Machine-learning estimates, not calculations

formula & method & remark & result \\
\hline
cubic Ca₃SnO (100) deposited on tetragonal AuI (001) & ML-estimated r2SCAN+rVV10 & - & work of separation (WoS) 0.95 J/m2 \\
hexagonal Zr₅Al₃C (10-10) deposited on hexagonal Ru (10-10) & ML-estimated r2SCAN+rVV10 & - & work of separation (WoS) 4.62 J/m2 \\
P21/m TaS3(10-2) on Pm-3m VTc(100) & ML-estimated r2SCAN+rVV10 & - & work of separation (WoS) 3.12 J/m2 \\
Fm-3m Co2MnSi(110) on Im-3m Mo(110) & ML-estimated r2SCAN+rVV10 & - & work of separation (WoS) 4.89 J/m2 \\
loellingite FeAs₂ (010) deposited on monoclinic Ca₃V₂O₈ (11-2) & ML-estimated r2SCAN+rVV10 & - & work of separation (WoS) 0.48 J/m2 \\
marcasite-type NiSb₂ (010) deposited on cubic Li₂Te (110) & ML-estimated r2SCAN+rVV10 & this method failed a lab check: work of separation & work of separation (WoS) 0.44 J/m2 \\
orthorhombic ScGe₂ (021) deposited on tetragonal Nb₅Se₄ (100) & ML-estimated r2SCAN+rVV10 & - & work of separation (WoS) 1.11 J/m2 \\
cubic BP (110) deposited on orthorhombic InI (010) & ML-estimated r2SCAN+rVV10 & - & work of separation (WoS) 0.81 J/m2 \\
tetragonal CoPt (100) deposited on orthorhombic antiperovskite Ca₃AsN (100) & ML-estimated r2SCAN+rVV10 & this method failed a lab check: work of separation & work of separation (WoS) 2.44 J/m2 \\
MAX-phase Zr₂InN (0001) deposited on cubic PbS (110) & ML-estimated r2SCAN+rVV10 & this method failed a lab check: work of separation & work of separation (WoS) 2.9 J/m2 \\
R-3m SrCeN2(10-14) on C2221 Y3TaO7(010) & ML-estimated r2SCAN+rVV10 & - & work of separation (WoS) 1.19 J/m2 \\
hexagonal LaGa₂ (10-12) deposited on cubic BeSe (110) & ML-estimated r2SCAN+rVV10 & this method failed a lab check: work of separation & work of separation (WoS) 0.79 J/m2 \\
orthorhombic Pt₂Ge₃ (100) deposited on hexagonal Y₅Ge₃ (10-10) & ML-estimated r2SCAN+rVV10 & - & work of separation (WoS) 3.3 J/m2 \\
cubic AgSbF₆ (100) deposited on cubic KCl (100) & ML-estimated r2SCAN+rVV10 & - & work of separation (WoS) 0.5 J/m2 \\
tetragonal InGaSb₂ (100) [zincblende (110)] deposited on orthorhombic Zn₂SnO₄ (100) [spinel (110)] & ML-estimated r2SCAN+rVV10 & - & work of separation (WoS) 1.24 J/m2 \\
fcc Au (111) deposited on hexagonal VB₂ (10-12) & ML-estimated r2SCAN+rVV10 & - & work of separation (WoS) 2.99 J/m2 \\
TiSi₂ (010) (Fddd) deposited on hexagonal AuSn (10-10) & ML-estimated r2SCAN+rVV10 & - & work of separation (WoS) 1.85 J/m2 \\
In (101) coating on Ti-terminated 211 MAX-structured Ti₂AlC (0001) & ML-estimated r2SCAN+rVV10 & this method has passed no lab check, and failed one on pairs that react & interfacial cleavage energy 3.16 J/m2 \\
Fm-3m Al(111) on P6/mmm La10Si8O3(10-10) & ML-estimated r2SCAN+rVV10 & - & work of separation (WoS) 1.78 J/m2 \\
hexagonal TiB₂ (10-11) deposited on defect chalcopyrite ZnAl₂Se₄ (100) & ML-estimated r2SCAN+rVV10 & this method failed a lab check: work of separation & work of separation (WoS) 0.85 J/m2 \\
cubic Laves phase YPt₂ (110) deposited on cubic LuRh₂ (110) & ML-estimated r2SCAN+rVV10 & - & work of separation (WoS) 4.28 J/m2 \\
Pm-3m MgPd(100) on P-6m2 WC(10-10) & ML-estimated r2SCAN+rVV10 & - & work of separation (WoS) 3.23 J/m2 \\
Sr (111) coating on Si-terminated FeSi-structured CoSi (111) & ML-estimated r2SCAN+rVV10 & this method has passed no lab check, and failed one on pairs that react & interfacial cleavage energy 2.49 J/m2 \\
tetragonal CoSn₂ (100) deposited on hexagonal ZnO (0001)A & ML-estimated r2SCAN+rVV10 & this method failed a lab check: work of separation & work of separation (WoS) 1.76 J/m2 \\
P63/mmc Sr(10-10) on Fm-3m Ir(111) & ML-estimated r2SCAN+rVV10 & - & work of separation (WoS) 3.01 J/m2 \\
Ni (111) coating on Mo-terminated cubic perovskite-structured SrMoO₃ (001) & ML-estimated r2SCAN+rVV10 & this method has passed no lab check, and failed one on pairs that react & interfacial cleavage energy 2.48 J/m2 \\
cubic YB₆ (110) deposited on tetragonal Pt₃Ge (112) & ML-estimated r2SCAN+rVV10 & - & work of separation (WoS) 3.5 J/m2 \\
cubic RbI (110) deposited on ferroelectric orthorhombic ZrO₂ (100) & ML-estimated r2SCAN+rVV10 & - & work of separation (WoS) 0.41 J/m2 \\
cubic SrPd₂ (100) deposited on hexagonal MoS₂ (0001) & ML-estimated r2SCAN+rVV10 & this method failed a lab check: work of separation & work of separation (WoS) 1.29 J/m2 \\
Pm-3m PaIr3(100) on Fm-3m TbAs(100) & ML-estimated r2SCAN+rVV10 & - & work of separation (WoS) 3.56 J/m2 \\
orthorhombic Ru₂Si (001) deposited on α-Pt₂Si (101) & ML-estimated r2SCAN+rVV10 & - & work of separation (WoS) 3.13 J/m2 \\
Cmcm LaRh(001) on F-43m AlAs(110) & ML-estimated r2SCAN+rVV10 & this method failed a lab check: work of separation & work of separation (WoS) 1.99 J/m2 \\